Estimated by a model fitted to DFT

Q: What does ML-predicted r²SCAN+rVV10 give for β-WP2(010) on a cubic V3Ge(100) substrate?
A: The work of separation is 3.18 J/m².

Task: estimate the ML-predicted r²SCAN+rVV10 result for cubic TiRu(100) on a tetragonal Sr2TiO4(001) substrate (remark: this method failed a lab check: work of separation).
Answer: work of separation 1.51 J/m²

Task: estimate the ML-predicted r²SCAN+rVV10 result for cubic CoSi2(110) on an orthorhombic Na2PtO2(011) substrate (remark: this method failed a lab check: work of separation).
Answer: work of separation 0.8 J/m²

Task: estimate the ML-predicted r²SCAN+rVV10 result for orthorhombic KAuO2(011) on a cubic Ge(111) substrate.
Answer: work of separation 1.44 J/m²

Task: estimate the ML-predicted r²SCAN+rVV10 result for Pmn21 WTe2(001) on P4/mmm TaRu(110).
Answer: work of separation 1.56 J/m²

Q: What does ML-predicted r²SCAN+rVV10 give for Pm-3m NbIr3(100) on P-42m AgIn5Se8(001) (remark: this method failed a lab check: work of separation)?
A: The work of separation is 2.35 J/m².

Q: What does ML-predicted r²SCAN+rVV10 give for fcc Rh(111) on a tetragonal W5Si3(110) substrate?
A: The work of separation is 5.14 J/m².

Q: What does ML-predicted r²SCAN+rVV10 give for orthorhombic BaCl2(100) on an orthorhombic Ba2ZnAs2(010) substrate?
A: The work of separation is 0.44 J/m².

Task: estimate the ML-predicted r²SCAN+rVV10 result for cubic Ir3Ge7(110) on a bcc Cs(110) substrate.
Answer: work of separation 1.24 J/m²

Task: estimate the ML-predicted r²SCAN+rVV10 result for Sr(111) on a B-terminated MoB2(0001) (rhombohedral MoB2 type) substrate (remark: this method has passed no lab check, and failed one on pairs that react).
Answer: work of separation 2.92 J/m²

Task: estimate the ML-predicted r²SCAN+rVV10 result for P42/mnm TiO2(100) on P63mc BeO(11-20).
Answer: work of separation 0.66 J/m²

Q: What does ML-predicted r²SCAN+rVV10 give for R-3m RbSmS2(10-14) on Fm-3m PbS(110)?
A: The work of separation is 0.54 J/m².

Q: What does ML-predicted r²SCAN+rVV10 give for P-3m1 CaI2(0001) on P-3m1 La2O3(0001)?
A: The work of separation is 0.23 J/m².

Q: What does ML-predicted r²SCAN+rVV10 give for rhombohedral Sr2NBr(10-14) on a tetragonal Cu2HgSiTe4(110) substrate?
A: The work of separation is 0.83 J/m².

Task: estimate the ML-predicted r²SCAN+rVV10 result for Pnnm FeP2(101) on Cmc21 Ca3Ti2O7(100).
Answer: work of separation 1.23 J/m²

Q: What does ML-predicted r²SCAN+rVV10 give for orthorhombic SrRuO3(010) on a cubic Co2MnGa(110) substrate?
A: The work of separation is 3.5 J/m².

Q: What does ML-predicted r²SCAN+rVV10 give for perovskite KMgH3(110) on a perovskite CaSnO3(100) substrate?
A: The work of separation is 2.34 J/m².

Task: estimate the ML-predicted r²SCAN+rVV10 result for Pnma Ni2Si(001) on P-3m1 TiSe2(0001).
Answer: work of separation 1.13 J/m²

Task: estimate the ML-predicted r²SCAN+rVV10 result for F-43m NiMnSb(110) on I4/m Ti5Se4(100).
Answer: work of separation 1.01 J/m²

Task: estimate the ML-predicted r²SCAN+rVV10 result for P213 RuSi(110) on Fm-3m RbH(110).
Answer: work of separation 1.06 J/m²

Q: What does ML-predicted r²SCAN+rVV10 give for monoclinic Pt3Si(110) on a monoclinic Pd5B2(201) substrate?
A: The work of separation is 3.21 J/m².

Task: estimate the ML-predicted r²SCAN+rVV10 result for C2/m Ni3Sn4(100) on Pbam Pb3O4(110) (remark: this method failed a lab check: work of separation).
Answer: work of separation 1.33 J/m²

Q: What does ML-predicted r²SCAN+rVV10 give for rutile RuO2(100) on an orthorhombic Rb2ZnCl4(010) substrate (remark: this method failed a lab check: work of separation)?
A: The work of separation is 0.57 J/m².

Task: estimate the ML-predicted r²SCAN+rVV10 result for W(110) on a B-terminated YB2(0001) (aluminium diboride type) substrate (remark: this method has passed no lab check, and failed one on pairs that react).
Answer: work of separation 6.55 J/m²